Estimates for ideal, clean interfaces

compound & method & remark & result \\
\hline
CuInTe2(110) with a TaO2(110) overlayer & ML-r2SCAN+rVV10 & this method failed a lab check: work of separation & interface separation energy 0.8 J/m2 \\
Na(110) with a Hf3Si2(110) overlayer & ML-r2SCAN+rVV10 & - & interface separation energy 1.5 J/m2 \\
Ga4GeO8(20-1) with a K2S(111) overlayer & ML-r2SCAN+rVV10 & - & interface separation energy 0.5 J/m2 \\
Al(110) with a Fe(110) overlayer & ML-r2SCAN+rVV10 & - & interface separation energy 3.6 J/m2 \\
CoPt(101) with a Re(0001) overlayer & ML-r2SCAN+rVV10 & - & interface separation energy 5.2 J/m2 \\
Pnnm Zr2Se(100) on F-43m NiMnSb(111) & ML-r2SCAN+rVV10 & - & interface separation energy 2.1 J/m2 \\
ferroelectric orthorhombic HfO2(210) with a Ti2O(0001) overlayer & ML-r2SCAN+rVV10 & this method failed a lab check: work of separation & interface separation energy 2.6 J/m2 \\
Fm-3m HfO2(110) on P63mc AlN(11-20) & ML-r2SCAN+rVV10 & - & interface separation energy 2.2 J/m2 \\
Ca4Bi2O(001) with a BAs(100) overlayer & ML-r2SCAN+rVV10 & - & interface separation energy 1.1 J/m2 \\
Fm-3m ScAs(100) on I41/amd TiO2(112) & ML-r2SCAN+rVV10 & this method failed a lab check: work of separation & interface separation energy 1.6 J/m2 \\
ZnAl2S4(100) with a Nb3Al2C(100) overlayer & ML-r2SCAN+rVV10 & this method failed a lab check: work of separation & interface separation energy 2.1 J/m2 \\
Cs2TeBr6(111) with a Sr3GaN3(0001) overlayer & ML-r2SCAN+rVV10 & - & interface separation energy 0.6 J/m2 \\
Ta2AlC(0001) with a LaMg2(111) overlayer & ML-r2SCAN+rVV10 & - & interface separation energy 3.4 J/m2 \\
I4/mcm Fe2B(101) on P4/mmm MnIr(112) & ML-r2SCAN+rVV10 & - & interface separation energy 4.1 J/m2 \\
Ag2BaSnS4(001) with a RuO2(110) overlayer & ML-r2SCAN+rVV10 & this method failed a lab check: work of separation & interface separation energy 0.9 J/m2 \\
NiSb(10-10) with a TiN(100) overlayer & ML-r2SCAN+rVV10 & - & interface separation energy 0.9 J/m2 \\
La4Ti3O12(0001) with a TaIr3(111) overlayer & ML-r2SCAN+rVV10 & this method failed a lab check: work of separation & interface separation energy 1.8 J/m2 \\
Ni(111)/Nb2O5(111) (B-type pentoxide type) interface & ML-r2SCAN+rVV10 & this method failed a lab check: a work of adhesion's change between two substrates & work of interfacial separation per unit area 1.3 J/m2 \\
I41/amd Sn(100) on Cmcm Y3Ge4(001) & ML-r2SCAN+rVV10 & - & interface separation energy 1.4 J/m2 \\
AgScO2(0001) with a NbAu2(11-20) overlayer & ML-r2SCAN+rVV10 & this method failed a lab check: work of separation & interface separation energy 2.2 J/m2 \\
FeSn(0001) with an Ir(111) overlayer & ML-r2SCAN+rVV10 & - & interface separation energy 5.3 J/m2 \\
C2/m Pt3Si(110) on P-3m1 SnS2(0001) & ML-r2SCAN+rVV10 & this method failed a lab check: work of separation & interface separation energy 0.9 J/m2 \\
TiGa3(112) with a CoGe2(201) overlayer & ML-r2SCAN+rVV10 & - & interface separation energy 2.3 J/m2 \\
Cu3Au(111)/Zr-terminated SrZrO3(101) (orthorhombic perovskite type) interface & ML-r2SCAN+rVV10 & this method failed a lab check: a work of adhesion's change between two substrates & work of interfacial separation per unit area 1 J/m2 \\